Machine-learning estimates, not calculations

| crystal | symmetry | system | method | remark | result |
|---|---|---|---|---|---|
| silicon | - | one H atom in an interstitial position in the first coordination shell of one Co atom in an interstitial position | ML-predicted HSE06 | - | reaction energy gain for Co_i(+1) + H_i(-1) → Co_i–H_i(0) 1.27 eV |
| HfZrO4 | Pc | nearest-neighbor pair of W in place of one Hf atom and K in place of one Zr atom, an ordered alloy | ML-HSE06 | - | binding energy (positive if they attract) (K_Zr(+1) + W_Hf(+2) → K_Zr–W_Hf(+3)) 0.02 eV |
| hexagonal GaN | - | Ni atom occupying a Ga site paired with Sc replacing a Ga atom | surrogate HSE06 | - | association energy for Ni_Ga(+1) + Sc_Ga(0) → Ni_Ga–Sc_Ga(+1) 0.05 eV |
| 4H-SiC | - | O on Si's site next to interstitial Fe | ML-predicted HSE06 | shallow levels aren't counted | energy of the 0/-1 transition below the conduction band bottom 0.67 eV |
| zinc-blende GaAs | - | substitutional Nb on the Ga site immediately neighbouring the As vacancy | estimated HSE06 | - | pair binding energy (Nb_Ga(0) + v_As(+1) → Nb_Ga–v_As(+1)) 1 eV |
| monoclinic HfO2 | - | nearest-neighbor pair of a molybdenum atom occupying a hafnium site and lanthanum at a hafnium site | ML-estimated HSE06 | shallow levels aren't counted | transition level above valence band (+1/0) 2.84 eV |
| diamond (carbon) | - | substitutional P impurity paired with a vanadium interstitial defect | ML-estimated HSE | - | Eb for (P_C-vanadium_i)³⁺ formed from P_C⁺ + vanadium_i²⁺ (energy released on pairing) -1.71 eV |
| alpha-Al2O3 | - | Be at a site normally held by Al immediately neighbouring one O atom in an interstitial position | surrogate HSE06 | shallow levels aren't counted | location of ε(0/-1) above the valence band edge 2.12 eV |
| rutile TiO2 | P42/mnm | Al on Ti's site next to interstitial vanadium (V, which isn't a vacancy) | ML-predicted HSE06 | - | E_bind (> 0 is attractive) for neutral defects 3.01 eV |
| hexagonal La2O3 | - | Zr on the La sublattice as a nearest neighbour of interstitial F | ML-estimated HSE06 | - | binding energy at E_F = the conduction band's bottom 0.3 eV |
| Y2O3 | Ia-3 | interstitial Ar in the 0 charge state, bixbyite | ML-r2SCAN | - | migration barrier 1.36 eV |
| diamond-cubic Ge | Fd-3m | In on the Ge site next to Si at a Ge site | ML-HSE06 | - | charge-neutral pair binding energy 0 eV |
| β-Si3N4 | - | Sr occupying one Si site and Zr at a site normally held by Si on neighbouring sites | estimated HSE06 | - | binding energy in the neutral charge state 0.65 eV |
| wurtzite ZnO | P63mc | Ta on the Zn sublattice paired with the Zn_i defect at nearest-neighbour distance | ML-estimated HSE06 | - | charge-neutral pair binding energy 0.11 eV |
| BN | F-43m | Al at a site normally held by B in the first coordination shell of one Cr atom in an interstitial position | surrogate HSE06 | - | binding energy, neutral complex from neutral partners 0.6 eV |
| α-quartz GeO2 | P3121 | B_Ge-C_Ge complex | surrogate HSE06 | - | pair binding energy (B_Ge(0) + C_Ge(0) → B_Ge–C_Ge(0)) 0.73 eV |